Please note that all values here are machine-learned estimates of the indicated method's results, not actual calculations or measurements. Some random noise has been added.

For the interfacial dopant segregation energy for interstitial O at the interface of SiGe(110) with an overlayer of ScIr2 (relaxed from COD 2310175) (remark: an idealized interface), the ML-estimated r2SCAN value is -0.5 eV.
Modelling Sn substituting for Si at the plane of contact between ZrNi3 and Si(001) (remark: an idealized interface) with ML-estimated r2SCAN, one finds that the dopant segregation energy (positive if the dopant prefers the semiconductor interior to every interface site) is about -0.3 eV.
Within the ML-estimated r2SCAN approximation, the segregation energy (negative when the best interface site is more stable than a site inside the semiconductor) for the Zr interstitial at the interface between Ca5Si3 and Ge(001) (remark: an idealized interface) takes the value about -2.2 eV.
For the segregation energy per atom (most stable interface position minus a position inside the semiconductor) for a single C interstitial at the junction of HfGe and Si(111) (remark: an idealized interface), the ML-estimated r2SCAN value is about -2.59 eV.
For the B-on-Si substitution at the Si(001) face beneath a layer of Li (remark: an idealized interface), ML-estimated r2SCAN gives the segregation energy (negative when the best interface site is more stable than a site inside the semiconductor) as -1.4 eV.
The dopant segregation energy (positive if the dopant prefers the semiconductor interior to every interface site) that ML-estimated r2SCAN assigns to one Zr atom in an interstitial position at the boundary between Ge(001) and a film of LaGe (relaxed from COD 7222537) (remark: an idealized interface) is -2.3 eV.
With ML-estimated r2SCAN, the segregation energy (energy change on moving the dopant from inside the semiconductor to its most stable interface site) for one Sn atom in place of a host Si atom at the buried interface of Ir (fcc)-covered Si(001) (remark: an idealized interface) is -0.77 eV.
Note on the Mg-on-Si substitution at the interface of W on Si(110) (remark: an idealized interface): interfacial dopant segregation energy with ML-estimated r2SCAN is -2.6 eV.
Within the ML-estimated r2SCAN approximation, the solute segregation energy (energy with the dopant at its preferred interface site less that with it in the semiconductor) for the Pd interstitial at the interface between ScIr2 and Ge(111) (remark: an idealized interface) takes the value -2.64 eV.
With ML-estimated r2SCAN, the segregation energy (best interface site versus semiconductor bulk, negative values favour pile-up) for Sn on the Si sublattice at the boundary between Si(111) and a film of PdTe (remark: an idealized interface) is -0.8 eV.
In this work, the solute segregation energy (energy with the dopant at its preferred interface site less that with it in the semiconductor) for In occupying one Ge site in the interfacial region of Ir2Si/Ge(001) (remark: an idealized interface) at the ML-estimated r2SCAN level is about -0.66 eV.
The ML-estimated r2SCAN interfacial dopant segregation energy for N on a host lattice site at the Si(110) face beneath a layer of Nb3Sn (relaxed from COD 1523423) (remark: an idealized interface) is -2.8 eV.
What does ML-estimated r2SCAN give for the segregation energy of Au at an interstitial site at the interface that Si(001) forms with PtZn (remark: an idealized interface)? about -1.88 eV.
The ML-estimated r2SCAN value of the solute segregation energy (energy with the dopant at its preferred interface site less that with it in the semiconductor) for Al at a site normally held by Si where amorphous Y2Zr2O7 meets Si3Ge(001) (remark: an idealized interface; a learned potential made the glass) is -1.3 eV.
